These calculated values have been blurred a little, so none is exact.

The entry for S substituted for Ge in an amorphous Ti0.50(Si,Ge)0.50 contact layer on Si0.5Ge0.5 (wide sample 3, site 8, 4 Ti and 2 Ge neighbors) records the approximate r2SCAN (VASP, relaxed, k points: 3) ΦBn shift as 0.1 eV.
The band offset CBM(SiH) − CBM(WS2) for a vertical SiH/WS2 heterostructure of monolayers, according to approximate r2SCAN+rVV10 with HSE06 band edges, is 1.6 eV.
Within approximate r2SCAN+rVV10 with HSE06 band edges, the φBn for P4/mmm TiAl(001) on top of Pmn21 Cu2MgSiSe4(110) (remark: this method failed a lab check: a barrier's change between two metals on one substrate) comes to about 0.90 eV.
Density functional theory with approximate PBE0 puts the (0/+1) level relative to the valence band maximum for magnesium substituting for scandium next to magnesium substituting for scandium (Mg_Sc–Mg_Sc) in cubic Sc2O3 (Ia-3) (remark: the host may rearrange around Mg_Sc–Mg_Sc(+1)) at 1.26 eV.
The table lists the approximate DFT-HSE06 (-2/0) level's depth below the conduction band minimum for fluorine in an interstitial position next to aluminum substituting for zirconium (F_i–Al_Zr) in baddeleyite (ZrO2) (remark: Al_Zr–F_i(0) can rearrange into a lower defect; Al_Zr–F_i can rearrange into a lower defect) as about 3.4 eV.
What does approximate DFT-HSE06 give for the dopant segregation energy (interface minus Si bulk) of an interstitial Cu atom at the Si0.75Ge0.25-on-Si(001) interface (1.69×10¹⁴ cm⁻²) (remark: the alloy is an ordered stand-in)? 0.00 eV.
Q: What is the approximate DFT-HSE06 ΔE (substituting for As in bulk GaAs, relative to the main interface site) for the Al0.25Ga0.75As/GaAs(001) heterojunction with an interfacial Bi_As defect (1.56×10¹⁴ cm⁻²)? A: 0.0 eV.
Note on S on O's site next to Sc on Hf's site in monoclinic HfO2 (P21/c) (remark: a level of S_O–Sc_Hf may be missing): (-1/+1) level relative to the valence band maximum with approximate PBE0 is about 3.0 eV.
Here the ΦBn shift for the indium dopant replacing silicon at site 1 of atomic plane 3 (coordinated by 4 Si) at the interface between silicon and amorphous Ti0.33Si0.67, sample 4 is given by approximate HSE06+SOC as about 0.35 eV.
We report the approximate r2SCAN+rVV10 separation work for P4/mbm V3B2(100) on a P-62m Pd2Si(10-10) substrate as about 4.21 J/m^2.
Approximate DFT-HSE06 binding energy of the complex (positive = bound) for Fermi level at the conduction band minimum for sulfur substituting for oxygen next to phosphorus substituting for silicon (S_O–P_Si) in α-quartz SiO2: 0.76 eV.
Q: What is the approximate HSE06+SOC band offset CBM(In0.9375Al0.0625P) − CBM(InAs0.3125P0.6875) for InAs0.3125P0.6875/In0.9375Al0.0625P on InP(001)? A: about -0.1 eV.
Method: approximate DFT-HSE06; property: binding energy of the complex (positive = bound) for neutral defects; structure: La on Zr's site next to Y on Zr's site in monoclinic ZrO2 (P21/c); value: 0.41 eV.
The short answer is that the approximate r2SCAN+rVV10 with HSE06 band edges φBn for Pm-3m LaMg(100) on Fm-3m CaTe(100) (remark: this method failed a lab check: a barrier's change between two metals on one substrate) is -0.49 eV.
We report the approximate HSE06 (VASP, unrelaxed) ΦBn shift for a-Ti0.33(Si,Ge)0.67/Si0.5Ge0.5 contact sample 4 with Al incorporated on Ge site 4 (layer 2, neighbouring atoms: 1 Ti, 3 Ge, 1 Si) as 0.4 eV.
